Estimates, from a fitted model

For each compound: ML-estimated modulus of compression [GPa]; ML-estimated melting temperature [kelvin]
Ho-In compound Ho<sub>3</sub>In = 52 1500
YSiCl7 = 14.2 510
RbNd<sub>2</sub>Br<sub>7</sub> (rubidium neodymium bromide) (No. 62) = 20.6 920
SbTe = 38.0 850
Nb<sub>7</sub>B<sub>3</sub> (niobium boride) = 235 2600
ordered SnTe<sub>0.8</sub>Se<sub>0.2</sub> = 40.7 1000
In<sub>1.73</sub>Zn<sub>0.27</sub>O<sub>3</sub> (indium zinc oxide) = 175 2000
La<sub>6</sub>GeSe<sub>10</sub> = 64 1700
NiAsP<sub>3</sub>S<sub>11</sub> = 18.7 740
CaNiGe<sub>2</sub>WO<sub>9</sub> = 107 1500
PAuO<sub>4</sub> = 26.8 820
Al<sub>0.47</sub>Ga<sub>0.53</sub>PO<sub>4</sub> = 33.6 1200
Mo-Co compound Mo<sub>0.99</sub>Co<sub>0.01</sub> = 266 2800
V<sub>6</sub>Ge<sub>5</sub> (vanadium germanide) (No. 72) = 144 1700
Sn<sub>0.95</sub>Pt<sub>0.05</sub>WO<sub>4</sub> (tin platinum tungsten oxide) = 58 1100
F<sub>0.5</sub>Si<sub>0.5</sub> = 22.3 620